Machine-learning estimates, not calculations

tetragonal ZrO2 (P42/nmc), vacancy-mediated selenium diffusion on the oxygen sublattice, 2- charge state
functional: surrogate DFT (r2SCAN)
migration barrier: 3.19 eV